A fitted model's guesses for possibly hypothetical materials.

Q: What does ML-DFT (r2SCAN) give for Mg$_3$Ir$_6$Al$_2$ (Pmmn)?
A: The predicted band gap is 0.00 eV.

Task: estimate the ML-r2SCAN+rVV10 result for a hexagonal Ho(0001)/TiSi$_2$(001) (Fddd) junction (remark: this method failed a lab check).
Answer: work of separation 3.10 J/m²

Q: What does ML-r2SCAN with HSE06 band edges give for a H interstitial in Mg$_2$SbN$_3$ (Cmc2$_1$) (remark: further charges may be stable)?
A: The transition level above valence band (+1/0) is 2.66 eV.

Task: estimate the ML-DFT (r2SCAN) result for Al$_3$Rh$_2$Cl$_5$O$_4$F$_2$ (P2$_1$/c).
Answer: hole mass 3.5 m_e